Surrogate-model predictions

Compound, Functional, Remark, Work of separation W_sep [J m-2]
TaB2(0001) (P6/mmm) on Pt6Si5(001) (P2_1/m), surrogate r2SCAN+rVV10, -, 4.59
Y3Ge5(010) (Fdd2) on K2PdCl6(111) (Fm-3m), surrogate r2SCAN+rVV10, this method failed a lab check: work of separation, 1.62
NaI(100) (Fm-3m) on Ba2PbO4(110) (I4/mmm), surrogate r2SCAN+rVV10, -, 0.5
LaRu2(100) (Fd-3m) on Cu6Sn5(001) (C2/c), surrogate r2SCAN+rVV10, -, 2.87